* Ba11Cr6Se6S2O12 [P21/m]: ML-r2SCAN with spin–orbit coupling valence spin splitting coefficient α 0.0000 eV Å
* Fr2KScSb2 [Ibam]: ML-r2SCAN with spin–orbit coupling valence spin splitting coefficient α 0.0000 eV Å
* Sr12ScGa3P12 [P21212]: ML-r2SCAN with spin–orbit coupling valence spin splitting coefficient α 0.0793 eV Å
* CsRbSnSeS2 [C2/m]: ML-r2SCAN with spin–orbit coupling valence spin splitting coefficient α 0.0000 eV Å
* C13H12BrN3O4 [Cc]: ML-r2SCAN with spin–orbit coupling valence spin splitting coefficient α 0.0688 eV Å
* copper disulfide [P21/c]: ML-r2SCAN with spin–orbit coupling valence spin splitting coefficient α 0.0000 eV Å
* Li14H8ClFeBeNO3 [P21]: ML-r2SCAN with spin–orbit coupling valence spin splitting coefficient α 0.0624 eV Å
* MgSr4Te5 [I4/mmm]: ML-r2SCAN with spin–orbit coupling valence spin splitting coefficient α 0.0000 eV Å